Machine-learning estimates, not calculations

CaF2 (space group Fm-3m), substitutional Re on the Ca site adjacent to an interstitial F atom
functional: ML-estimated HSE06
complex binding energy, Re_Ca(0) + F_i(-1) → Re_Ca–F_i(-1): 0.33 eV

wurtzite GaN, interstitial F next to interstitial Na
functional: ML-predicted HSE06
binding energy (positive if they attract) (Fermi level at mid-gap): 0.85 eV